{"compound": "bct In", "system": "isolated Np impurity", "method": "ML-r²SCAN", "impurity solution energy relative to its pure element [eV]": -0.12}
{"compound": "tetragonal Ti5Si4(100) on orthorhombic CaSnO3(010)", "method": "ML-r²SCAN+rVV10 with HSE06 band edges", "remark": "this method failed a lab check", "Schottky barrier height for electrons [eV]": 0.51}